Pt3Sn(111)/1L-PbI2 junction
functional: ML-r2SCAN+rVV10 with HSE06 band edges
remark: this method failed a lab check
n-SBH: 0.6 eV

orthorhombic Cr2V4Si5 (Ibam), interchange of one Cr atom and one V atom, charge: 0
functional: ML-r²SCAN
antisite pair formation energy (nearby sites): 0.2 eV